| crystal | symmetry | system | method | remark | result |
|---|---|---|---|---|---|
| MnNi2YN | P-3m1 | (10-11) surface | an ML model of the study of adsorption in HSE06 (starting from r²SCAN's structures) | - | NH₃ adsorption energy (HSE06) -1.00 eV |
| BaPtSi | P2₁3 | pair of Pt_Si and Si_Pt antisite defects, charge: 0 | ML-r2SCAN | - | close anti-site pair energy 2.22 eV |
| (100) Mn₅O₂ surface | C2/c | - | ML-RPBE | - | DFT-RPBE adsorption energy E_ads of N -0.82 eV |
| Ag(111) on VN(001) (rock salt structure) | - | - | ML-r²SCAN+rVV10 | this method failed a lab check | ideal work of separation 1.34 J/m² |
| (11-20) Zr₂MnCr₂CoTc surface | P321 | - | ML-r2SCAN | - | r2SCAN-calculated adsorption energy E_ads for OOH 1.46 eV |
| InGaAs₂ with an Al₀.₉In₀.₁O₁.₅ overlayer | - | - | ML-r²SCAN with hybrid band edges | a learned potential made the glass; this method failed a lab check | conduction-edge offset (Al₀.₉In₀.₁O₁.₅ minus InGaAs₂) 2.17 eV |
| NiSi₂ (110) [Fm-3m]/HgCdTe₂ (001) [P-4m2] [zincblende (100)] interface | - | - | ML-r²SCAN+rVV10 with HSE06 band edges | this method failed a lab check | Ec − EF at the interface -0.13 eV |
| crystalline OsZrC2 on amorphous HfO2 with 4.5 O/nm² between them | - | - | ML-r2SCAN | a learned potential made the glass; this method failed a lab check | effective workfunction Φ_eff 3.93 eV |